crystal  functional  remark  E [GPa]
amorphous Ge51Se36S13  ML-r2SCAN+rVV10  a learned potential made the glass  32.8
glassy In0.57Al0.33Si0.1O1.55  ML-r2SCAN+rVV10  a learned potential made the glass  112